Surrogate-model predictions

crystal; method; separation work [J m-2]
hexagonal Ta4AlC3(0001) on a cubic V3Ge(110) substrate; ML-estimated r2SCAN+rVV10; 4.7